Estimates, from a fitted model

For each compound: ML-estimated Debye temperature θ_D [K]; ML-estimated Young's modulus [GPa]; ML-estimated room-temperature thermal conductivity [W m⁻¹ K⁻¹]
Os$_4$P$_{12}$Sr = 504 250 7.2
Sr2EuClO4 = 316 90 2.8
Zr5Sn4Pd2 (Pbam) = 306 160 5.4
AsP$_{16}$SnSr$_{11}$ = 307 71 1.3
SmSiRu2 = 320 170 14
Nb$_{0.97}$Zr$_{0.03}$ = 269 90 37
BrCa$_2$IPRb = 212 39 1.0
CoGa$_6$Te$_2$ (P-62m) = 242 90 13
Ce2Re3Ge5 = 268 160 2.7
NbOTe = 222 75 6.8
AlSn$_2$W$_5$ = 322 260 14
Gd$_5$Si$_{1.74}$Ge$_{2.26}$ = 266 110 1.8
Ce$_7$Ir$_3$ = 152 49 1.2
Lu$_{0.12}$Dy$_{0.88}$MnSi = 351 150 3.1
Bi2Ni = 158 56 18
Ti$_{0.94}$Al$_{0.06}$ = 409 120 13